{"compound": "Zn2SnTe4", "space_group": "I-42m", "method": "ML-r2SCAN meta-GGA", "widest phonon gap [cm-1]": 11}